Estimates, from a fitted model

For each compound: ML-estimated band gap [eV]; ML-estimated Debye temperature θ_D [K]; ML-estimated polycrystalline bulk modulus [GPa]; ML-estimated enthalpy of formation [eV/atom]; ML-estimated melting temperature [K]
S0.92O0.08: 2.66 187 9.4 -0.12 344
RbBaAsS4: 2.93 183 20.7 -1.22 1013
CdGeSe4Tl2: 1.46 149 26.0 -0.46 931
AgSc3Se5: 1.42 239 66 -1.59 1660
Na0.02Li0.98Sb: 0.60 216 27.8 -0.44 782
Cs6La3Sb11Zn9: 0.32 182 30.7 -0.61 1234
Cd0.6Mg2.4Gd2P4S16: 2.99 268 37.2 -1.07 1148
Na2.5K0.5BS3 (C2/c): 3.49 273 22.5 -1.13 872
As6Fe6N2O27: 2.44 387 67 -1.38 1058
Cl3MgNa: 7.39 299 29.4 -2.18 781
I0.9Cl0.1: 1.32 100 7.9 -0.09 349
Cl6Cs2NaYb: 3.96 185 22.1 -2.46 1049
CdCu1.8Rb0.2SnSe4: 1.05 213 53 -0.48 1020
Mg4Se5Zn: 3.66 259 54 -1.37 1611
B2O2S3Sr2: 4.21 286 38.7 -2.18 1171
Sr0.8Ba0.2AgAs: 0.59 229 52 -0.83 1419
Cs0.98K0.02NiI3: 1.48 114 15.1 -0.90 919
Cl8Hg3La2S2: 3.78 166 32.1 -1.63 870
AgAl0.82Ga0.18Te2: 2.00 184 43.2 -0.41 1083
Cs4P2PdS8: 2.12 150 14.9 -1.03 910
Sc2Ge2O7 (scandium digermanate): 5.55 564 159 -2.87 1873
MnGeO2: 2.55 381 72 -1.71 1295
RbGaGe3Se8: 2.20 184 23.8 -0.61 929
ClGd6LaO10: 5.54 368 126 -3.74 2360
KO9Si3Ta: 5.70 476 74 -3.05 1681
Be3I12Tm2: 3.87 117 12.9 -1.06 801
KRbAl2Se4: 3.46 183 20.5 -1.35 1089
Hg3Bi2S0.4Se1.6Cl8: 3.01 136 25.0 -0.80 670
Er0.3Y0.7H2ClO2: 6.12 382 66 -2.32 992
AgEuS1.5Te0.5: 1.39 194 54 -1.30 1344
HfZn2GeSe6: 1.77 222 40.5 -0.86 1238
Cs3Nb0.4V0.6Se4: 1.90 123 15.8 -1.25 1040